Estimated by a model fitted to DFT

At the estimated r2SCAN+rVV10 level, Mo(110) on MoSi2(110) (molybdenum disilicide structure) (remark: this method has passed no lab check, and failed one on pairs that react) shows a work of separation of 4.73 J m⁻².

According to estimated r2SCAN+rVV10, Fm-3m TiC(100) on Cmcm Pd3Te2(010) has a work of separation of 1.73 J m⁻².